Ca3SiO(001) on top of Sr2Sn(100)
functional: ML-r2SCAN+rVV10 with HSE06 band edges
valence offset (film less substrate): 0.51 eV

Si(111) on top of La2GeI2(0001)
functional: ML-r2SCAN+rVV10 with HSE06 band edges
valence offset (film less substrate): -0.07 eV

Fm-3m K2PdCl6(111) on Fm-3m Mg2Si(111)
functional: ML-r2SCAN+rVV10 with HSE06 band edges
valence offset (film less substrate): -1.69 eV

R-3m Cs2O(10-14) on I41/amd BaCu2O2(001)
functional: ML-r2SCAN+rVV10 with HSE06 band edges
valence offset (film less substrate): 0.23 eV

monoclinic HfZrO4(001) [ferroelectric hafnia (100)] on top of CuInSe2(110)
functional: ML-r2SCAN+rVV10 with HSE06 band edges
valence offset (film less substrate): -3.17 eV

rhombohedral GeTe(11-20) on top of MgI2(0001)
functional: ML-r2SCAN+rVV10 with HSE06 band edges
valence offset (film less substrate): 2.12 eV

KN3(001) on top of CuInS2(110)
functional: ML-r2SCAN+rVV10 with HSE06 band edges
valence offset (film less substrate): -1.82 eV

4H SiC(10-10) on top of AgInTe2(110)
functional: ML-r2SCAN+rVV10 with HSE06 band edges
valence offset (film less substrate): -0.97 eV

Sc2Te3(001) on top of hexagonal CdS(11-20)
functional: ML-r2SCAN+rVV10 with HSE06 band edges
valence offset (film less substrate): 1.78 eV

BaNiO3(10-10) on top of Al5C3N(0001)
functional: ML-r2SCAN+rVV10 with HSE06 band edges
valence offset (film less substrate): -2.06 eV

Ba2ZrS4(001) on top of monoclinic BiVO4(010)
functional: ML-r2SCAN+rVV10 with HSE06 band edges
valence offset (film less substrate): 1.27 eV

PaCl5(11-1) on top of GaP(111)B
functional: ML-r2SCAN+rVV10 with HSE06 band edges
valence offset (film less substrate): -2.55 eV